Estimated by a model fitted to DFT

{"compound": "monoclinic HfO2", "space_group": "P21/c", "system": "vacancy of O next to interstitial Li", "method": "ML-DFT-HSE06", "E_bind for V_O^{×} + Li_i^{•} → (V_O-Li_i)^{•} (positive if bound) [eV]": 0.69}